ML-DFT-HSE06 predicts that orthorhombic CsFePd<sub>2</sub>S<sub>4</sub> [Imm2, orthorhombic] has a predicted band gap of 1.7 eV.
ML-r2SCAN+rVV10 predicts that tetragonal SrSiP<sub>2</sub> [P4<sub>1</sub>2<sub>1</sub>2, tetragonal] has a rigidity modulus of 33 GPa.
ML-DFT-r2SCAN predicts that monoclinic ordered Mg<sub>0.5</sub>Cd<sub>0.5</sub>SnAs<sub>2</sub> [P2<sub>1</sub>, monoclinic] has an effective mass of electrons of 0.06 m_e.
ML-DFT-HSE06 predicts that monoclinic La<sub>4</sub>Sb<sub>2</sub>C<sub>2</sub>S [C2/m, monoclinic] has a predicted band gap of 0.0 eV.
ML-r2SCAN+U gives rhombohedral manganese fluosilicate (MnSiF<sub>6</sub>) [R-3, rhombohedral] a formation energy per atom of -3.3 eV per atom.
ML-r2SCAN+rVV10 predicts that tetragonal ZrS(001) covered by monoclinic CuAl(10-1) (remark: this method failed a lab check) has a W<sub>sep</sub> of 1.2 J m⁻².
ML-r2SCAN+rVV10 with HSE06 band edges gives the tetragonal CuGaS<sub>2</sub>(110)/monoclinic ScAl<sub>3</sub>N<sub>4</sub>(010) [wurtzite (11-20)] heterointerface a valence-band edge of CuGaS<sub>2</sub> above that of ScAl<sub>3</sub>N<sub>4</sub> of 1.4 eV.
ML-r2SCAN+rVV10 gives orthorhombic K<sub>2</sub>Sn<sub>2</sub>TePt<sub>3</sub> [Immm, orthorhombic] a rigidity modulus of 20 GPa.
ML-DFT-r2SCAN gives the Zr<sub>5</sub>Si<sub>3</sub>/GaN(10-10) metal-semiconductor junction a γ<sub>int</sub> of 0.7 J m⁻².
ML-r2SCAN+rVV10 with HSE06 band edges gives Al(001) bonded to LaInO<sub>3</sub>(001) a barrier height Φ<sub>Bn</sub> of 0.8 eV.
ML-DFT-r2SCAN predicts that orthorhombic RuOs<sub>3</sub>O<sub>8</sub> (100) [Immm, orthorhombic] has a work function φ of 5.5 eV.
an ML model of a dielectric-dependent hybrid+SOC gives SrGeO3/PbTiO3 on SrTiO3(001) (remark: this method failed a lab check) a valence-band edge of SrGeO<sub>3</sub> above that of PbTiO<sub>3</sub> of -1.1 eV.
ML-r2SCAN+rVV10 gives bilayer VBr2 (remark: this method failed a lab check) a work of separation W<sub>sep</sub> of 0.21 J m⁻².
ML-DFT-r2SCAN gives amorphous Mo44Co37Y19 (remark: a learned potential made the glass; the modulus is about 15% above a fully relaxed glass's) a Young's modulus (Y) of 99 GPa.
ML-DFT-r2SCAN predicts that hexagonal ThAgGe (0001) [P-6m2, hexagonal] has a work function φ of 2.9 eV.
ML-r2SCAN+rVV10 gives RbAgHfSeO2 [P21/m] a hole effective mass of 1.0 m_e.